Estimates, from a fitted model

# ML-estimated thermal conductivity [W/(m K)]; ML-estimated bulk modulus [GPa]; ML-estimated shear modulus [GPa]
Ca0.92Sr0.08MgSiO4 [Pnma]: 3.09 110 60
Pt0.98Si0.02O2: 45.9 226 88
CuGe2: 39.3 91 39.4
OBr3: 1.06 8.9 5.4
Cd0.27Hg0.73Te: 1.05 41.6 14.6
RbLiSe: 1.58 23.8 14.0
PbC: 33.5 92 52
Mo2Ga3As7: 4.56 90 53